Estimated by a model fitted to DFT

At the ML-hybrid DFT (HSE06) level, a complex of a substitutional In impurity at the C site and a substitutional S impurity at the C site in 3C-silicon carbide (space group F-43m, no. 216) shows a binding energy of the complex (positive means attraction) for neutral defects of 1.63 eV.
At the surrogate hybrid DFT (HSE06) level, a complex of a substitutional K impurity at the Ga site and an interstitial H atom in gallium arsenide (remark: shallow levels aren't counted) shows a charge-state transition level (0/-) referenced to the VBM of 0.28 eV.
At the surrogate DFT (r2SCAN) level, migration of the F_O–V_O pair in bixbyite scandium oxide (q=+1) shows a migration barrier of 2.67 eV.
According to estimated DFT (r2SCAN), Si diffusing interstitially in anatase titanium dioxide (q=+2) has a migration barrier of 1.28 eV.
According to ML-hybrid DFT (HSE06), P on C's site next to interstitial K in C (space group Fd-3m) (remark: shallow levels aren't counted) has a charge-state transition level (0/-) referenced to the VBM of 4.98 eV.
According to ML-hybrid DFT (HSE06), a complex of a substitutional Nb impurity at the Si site and a vacancy on the Si sublattice in low quartz (silica) has a binding energy of the complex (positive means attraction) for neutral defects of 4.75 eV.
According to estimated hybrid DFT (HSE06), a complex of an interstitial Na atom and an O interstitial in polar orthorhombic hafnium oxide (space group Pca21, no. 29) has a binding energy of the complex (positive means attraction) for (Na_i–O_i)²⁺ from Na_i⁺ + O_i⁺ of -0.03 eV.
According to ML-estimated hybrid DFT (HSE06), a complex of a substitutional Re impurity at the Zr site and a substitutional Sr impurity at the Hf site in monoclinic ordered Hf0.5Zr0.5O2 (space group Pc, no. 7) (ordered alloy phase) (remark: shallow levels aren't counted) has a charge-state transition level (4-/5-) referenced to the VBM of 5.4 eV.